{"formula": "GaRbSe2", "sg": "C2/c", "xc": "ML-r2SCAN+rVV10", "bulk modulus [GPa]": 22}
{"formula": "HfO2(010) [Pbca] on a chalcopyrite AgInTe2(110) substrate, lattice match 3", "xc": "ML-r2SCAN+rVV10", "remark": "this method failed a lab check", "work of separation [J/m²]": 0.7}